Estimated by a model fitted to DFT

Calculations on an Y5Si3(0001) [P63/mcm]/MgO2H2(0001) [P-3m1] stack with surrogate r²SCAN+rVV10 (remark: this method failed a lab check: work of separation) yield a separation work of 1.24 J/m2.

Calculations on an InTe(111) [Fm-3m]/TaIrTe4(001) [Pmn21] stack with surrogate r²SCAN+rVV10 yield a separation work of 0.41 J/m2.